{"compound": "monolayer GeSe on As(01-12)", "method": "ML-r2SCAN+rVV10 with HSE06 band edges", "remark": "this method failed a lab check", "electron barrier [eV]": 1.17}
{"compound": "tetragonal YNb₃O₆", "space_group": "P-42₁c", "system": "Nb-on-Y antisite defect", "method": "ML-DD-RSH-CAM", "remark": "further charges may be stable", "transition level above valence band (+1/0) [eV]": 0.63}